Approximate values from a learned model for materials that may not exist:

Q: What does ML-hybrid DFT (HSE06) give for NaYAs$_2$O$_7$ (C2/m)?
A: The high-frequency dielectric constant ε$_∞$ is 2.7.

Task: estimate the ML-r²SCAN and r²SCAN+rVV10 result for AlGa$_3$Si$_2$Te$_6$ (P4/nmm).
Answer: high-frequency dielectric constant ε$_∞$ 16

Q: What does ML-hybrid DFT (HSE06) give for Ba2Cu4USe6 (No. 14)?
A: The high-frequency dielectric constant ε$_∞$ is 7.0.

Task: estimate the ML-r²SCAN and r²SCAN+rVV10 result for Y7CdI12 (R-3).
Answer: high-frequency dielectric constant ε$_∞$ 8.0

Task: estimate the ML-hybrid DFT (HSE06) result for BaTi(AsO$_4$)$_2$ (C2/m).
Answer: high-frequency dielectric constant ε$_∞$ 3.3

Q: What does ML-DFT (r2SCAN) give for GeSi8C9 (I-4m2)?
A: The r2SCAN electronic dielectric constant is 6.8.

Q: What does ML-hybrid DFT (HSE06) give for BaZrGeO5 (C2/c)?
A: The high-frequency dielectric constant ε$_∞$ is 3.5.

Q: What does ML-DFT (r2SCAN) give for Ga3P4 (P1)?
A: The r2SCAN electronic dielectric constant is 11.

Task: estimate the ML-DFT (r2SCAN) result for Zn2Ga2O5 (R3m).
Answer: r2SCAN electronic dielectric constant 4.1

Q: What does ML-DFT (r2SCAN) give for Ga4Al6O15 (R3)?
A: The high-frequency dielectric constant ε$_∞$ is 3.3.

Q: What does ML-B3LYP give for Mg$_4$Be$_2$Cd$_3$Te$_3$S$_6$ (Cmc2$_1$)?
A: The high-frequency dielectric constant ε$_∞$ is 5.1.

Q: What does ML-r²SCANh give for Al$_6$VCu$_5$Te$_{13}$S (C222$_1$)?
A: The high-frequency dielectric constant ε$_∞$ is 8.

Q: What does ML-r²SCANh give for PbSi$_3$O$_7$ (I-4m2)?
A: The high-frequency dielectric constant ε$_∞$ is 2.8.

Q: What does ML-hybrid DFT (HSE06) give for C$_{11}$H$_{15}$NO$_3$ (P-1)?
A: The high-frequency dielectric constant ε$_∞$ is 2.7.

Task: estimate the ML-hybrid DFT (HSE06) result for Mg$_4$Zn$_2$Ge$_3$O$_{12}$ (C2).
Answer: high-frequency dielectric constant ε$_∞$ 3.1

Q: What does ML-DFT (r2SCAN) give for MgFe$_2$Te$_4$ (I-4)?
A: The r2SCAN electronic dielectric constant is 10.

Task: estimate the ML-DFT (r2SCAN) result for Mg$_4$Ni$_4$TeS$_7$ (Pm).
Answer: r2SCAN electronic dielectric constant 9

Task: estimate the ML-DFT (r2SCAN) result for MgIn2RuO6 (R3).
Answer: high-frequency dielectric constant ε$_∞$ 6.1

Task: estimate the ML-HSE06, on the structure from r²SCAN result for LiBH$_4$·H$_2$O (P2$_1$/c).
Answer: high-frequency dielectric constant ε$_∞$ 2.2

Task: estimate the ML-HSE06, on the structure from r²SCAN+U result for Pb$_2$TiNiO$_6$ (P4mm).
Answer: ε$_∞$ (HSE06) 6.4

Q: What does ML-r²SCANh give for Li$_6$IrO$_6$ (R-3)?
A: The high-frequency dielectric constant ε$_∞$ is 4.3.

Task: estimate the ML-HSE06, on the structure from r²SCAN result for La$_8$Sc$_7$TlO$_{24}$ (P2/m).
Answer: ε$_∞$ (HSE06) 4.4

Q: What does ML-r²SCAN+U and HSE06 give for Mg2MnCu2SnO8 (P-3m1)?
A: The high-frequency dielectric constant ε$_∞$ is 4.5.

Task: estimate the ML-hybrid DFT (HSE06) result for Rb$_2$Nb$_3$F$_9$ (C2/m).
Answer: high-frequency dielectric constant ε$_∞$ 2.6